These calculated values have been blurred a little, so none is exact.

The conduction band step from Cd<sub>0.375</sub>Mg<sub>0.625</sub>Te to CdTe for the CdMgTe (37.5% Cd)/CdTe interface, (110) orientation, at the in-plane lattice constant of CdTe, according to approximate HSE06+SOC, is about -0.55 eV.
The approximate HSE06+SOC number for the conduction band step from InAs<sub>0.3125</sub>P<sub>0.6875</sub> to In<sub>0.4375</sub>Al<sub>0.25</sub>Ga<sub>0.3125</sub>P<sub>0.5625</sub>Sb<sub>0.4375</sub> of the InAsP (68.75% P)/In<sub>0.4375</sub>Al<sub>0.25</sub>Ga<sub>0.3125</sub>P<sub>0.5625</sub>Sb<sub>0.4375</sub> interface, (001) orientation, at the in-plane lattice constant of InAs<sub>0.3125</sub>P<sub>0.6875</sub> is about 0.4 eV.
In the approximate HSE06+SOC description of the GaAsP (56.25% P)/AlP interface, (001) orientation, at the in-plane lattice constant of AlP, the conduction band step from GaAs<sub>0.4375</sub>P<sub>0.5625</sub> to AlP is about -0.6 eV.
Estimated conduction band step from In<sub>0.3125</sub>Al<sub>0.6875</sub>As to In<sub>0.6875</sub>Ga<sub>0.3125</sub>As<sub>0.4375</sub>P<sub>0.5625</sub> for the InAlAs (31.25% In)/In<sub>0.6875</sub>Ga<sub>0.3125</sub>As<sub>0.4375</sub>P<sub>0.5625</sub> interface, (001) orientation, at the in-plane lattice constant of InP (approximate HSE06+SOC): about -0.6 eV.
The short answer is that the approximate HSE06+SOC conduction band step from GaAs to Hg<sub>0.1875</sub>Zn<sub>0.8125</sub>S<sub>0.5</sub>Se<sub>0.5</sub> for the GaAs/Hg<sub>0.1875</sub>Zn<sub>0.8125</sub>S<sub>0.5</sub>Se<sub>0.5</sub> interface, (110) orientation, at the in-plane lattice constant of GaAs (remark: this method failed a lab check: barrier for electrons) is about -0.20 eV.
As for In0.3125Al0.4375Ga0.25N/GaN on GaN(10−10), the conduction band step from In<sub>0.3125</sub>Al<sub>0.4375</sub>Ga<sub>0.25</sub>N to GaN with approximate HSE06+SOC comes out at about 0.37 eV.
Using approximate HSE06+SOC, we find that the conduction band step from ZnSe<sub>0.9375</sub>Te<sub>0.0625</sub> to MgS for ZnSe0.9375Te0.0625/MgS on GaAs(001) is about 0.66 eV.
The conduction band step from AlAs<sub>0.9375</sub>P<sub>0.0625</sub> to AlAs<sub>0.8125</sub>P<sub>0.1875</sub> that approximate HSE06+SOC assigns to the AlAsP (6.25% P)/AlAsP (18.75% P) interface, (001) orientation, at the in-plane lattice constant of GaAs is about -0.35 eV.
With exchange and correlation described by approximate HSE06+SOC, the conduction band step from In<sub>0.25</sub>Ga<sub>0.75</sub>P to In<sub>0.25</sub>Al<sub>0.75</sub>P for the InGaP (25% In)/InAlP (25% In) interface, (110) orientation, at the in-plane lattice constant of GaAs is -0.33 eV.
When the In<sub>0.9375</sub>Ga<sub>0.0625</sub>As<sub>0.375</sub>P<sub>0.625</sub>/InAlAs (50% In) interface, (001) orientation, at the in-plane lattice constant of InP is treated with approximate HSE06+SOC, the conduction band step from In<sub>0.9375</sub>Ga<sub>0.0625</sub>As<sub>0.375</sub>P<sub>0.625</sub> to In<sub>0.5</sub>Al<sub>0.5</sub>As is about 0.3 eV.
In approximate HSE06+SOC, the conduction band step from GaAs<sub>0.8125</sub>Sb<sub>0.1875</sub> to GaAs associated with the GaAsSb (18.75% Sb)/GaAs interface, (001) orientation, at the in-plane lattice constant of GaAs is -0.07 eV.
